ML-DFT-r2SCAN predicts that Bi1 Hf1 Ti3 [C2/m] has a density ρ of 8.87 g cm⁻³.